Machine-learning estimates, not calculations

| formula | symmetry | case | functional | remark | result |
|---|---|---|---|---|---|
| wurtzite GaN | - | Ca<sub>Ga</sub>-Nb<sub>Ga</sub> associate | ML-HSE06 | shallow levels aren't counted | transition level above valence band (+1/0) 2.61 eV |
| 3C-CSi | - | diffusion of the As<sub>C</sub>-V<sub>C</sub> complex, 2- charge state | surrogate HSE06 | - | migration barrier 4.1 eV |
| 2H-S<sub>2</sub>W | P6<sub>3</sub>/mmc, #194 | O<sub>S</sub>-Cu<sub>i</sub> associate | ML-HSE06 | - | binding energy (positive if they attract) (O_S(0) + Cu_i(+1) → O_S–Cu_i(+1)) 0.16 eV |
| baddeleyite (O<sub>2</sub>Zr) | - | Cr<sub>i</sub>-Ni<sub>i</sub> associate | ML-predicted HSE06 | shallow levels aren't counted | transition level above valence band (+5/+4) 1.46 eV |